A fitted model's guesses for known or invented materials (not first-principles results):

crystal	method	remark	electron barrier [eV]
H-terminated diamond (110) with a ZrRh$_{3}$ overlayer	ML-r2SCAN with HSE06 band edges	this method failed a lab check	4.63
AlGaN$_{2}$ (000-1) with a Mg$_{2}$La overlayer	ML-r2SCAN with HSE06 band edges	this method failed a lab check	1.68
MoNi3 on diamond(001)	ML-r2SCAN with HSE06 band edges	this method failed a lab check	4.36
AlGaAs$_{2}$ (001) with a Zr$_{2}$Pd overlayer	ML-r2SCAN with HSE06 band edges	this method failed a lab check	0.73
O-terminated diamond (001) with a Ti$_{2}$Ga overlayer	ML-r2SCAN with HSE06 band edges	this method failed a lab check	2.85
GaN (10-10) with a HfNi$_{2}$Ga overlayer	ML-r2SCAN with HSE06 band edges	this method failed a lab check	0.79
NiZn on BeTe(001)	ML-r2SCAN with HSE06 band edges	this method failed a lab check	1.82
MoIr3 on 4H-SiC(000-1)	ML-r2SCAN with HSE06 band edges	this method failed a lab check	1.06
Nb3Ge on AlGaSb2(110)	ML-r2SCAN with HSE06 band edges	this method failed a lab check	0.41
Ga$_{2}$AsSb (001) with a Pd$_{3}$Sn overlayer	ML-r2SCAN with HSE06 band edges	this method failed a lab check	0.17
RhPb2 on ZnO(0001)	ML-r2SCAN with HSE06 band edges	this method failed a lab check	-0.53
GaP (110) with a Ti$_{5}$Sn$_{3}$ overlayer	ML-r2SCAN with HSE06 band edges	this method failed a lab check	1.11
Si (110) with a HfNi$_{2}$Ga overlayer, with interfacial In	ML-r2SCAN with HSE06 band edges	this method failed a lab check	0.45
Cd$_{2}$SeTe (001) with a NbB overlayer	ML-r2SCAN with HSE06 band edges	this method failed a lab check	0.09
c-BN (001) with a Zr$_{5}$Ge$_{3}$ overlayer	ML-r2SCAN with HSE06 band edges	this method failed a lab check	3.18
InP (001) with a Ti$_{3}$Au overlayer	ML-r2SCAN with HSE06 band edges	this method failed a lab check	0.33